formula, symmetry, system, method, surface energy [J m-2]
Sr2IrSbN, Cmmm, (131) surface, ML-r²SCAN, 0.69